monoclinic La4Hf4Zn3Pt21 (space group P2) was studied in ML-r²SCAN, where its SOC-corrected cohesive energy equals 5.7 eV/atom.